Estimates only: a machine-learned model predicted what each named method would give, and no value below is a calculation or measurement. Some random noise has been added.

The binding energy (neutral pair relative to its separate neutral parts, positive if bound) for the nearest-neighbour configuration of one O atom in an interstitial position and C occupying one O site in β-Ga2O3, according to ML-predicted HSE06, is 2.6 eV.
Applied to interstitial Sc and a vacant O site in adjacent positions in the rutile TiO2 lattice, ML-predicted HSE06 gives the defect-pair binding energy (all species neutral, positive for attraction) as -0.82 eV.
We consider one H atom in place of a host Te atom as a nearest neighbour of the Ga-on-Zn substitution in zinc-blende ZnTe, for which the ML-predicted HSE06 pair binding energy (neutral charge states, negative if unbound) is 1.5 eV.
With ML-predicted HSE06, the binding energy (energy released when two neutral defects form a neutral pair) for InP (F-43m) with substitutional O on the P site sitting right next to one Ba atom in place of a host In atom is about 2.55 eV.
We consider one Ni atom in an interstitial position and an interstitial S atom in adjacent positions in the monoclinic ZrO2 lattice, for which the ML-predicted HSE06 neutral complex binding energy is 2.7 eV.
We report the ML-predicted HSE06 binding energy (drop in energy from two distant neutral defects to one neutral pair) for a pair of adjacent defects in fluorite CeO2 comprising a single Si atom replacing Ce and a single Al interstitial as 3.1 eV.
We report the ML-predicted HSE06 pair binding energy (neutral charge states, negative if unbound) for the Be_Sc substitutional defect next to a single Ti interstitial in bixbyite Sc2O3 as 6.4 eV.
For a system consisting of the Co_i defect next to the P-on-Hf substitution in HfZrO4 (remark: all defects neutral), the ML-predicted HSE06 pairwise binding energy is about 3.37 eV.
Question: For the O_i defect with the Nb_i defect as its nearest neighbour in Si2N2O (Cmc21), what is the neutral-state binding energy in ML-predicted HSE06? Answer: 5.35 eV.
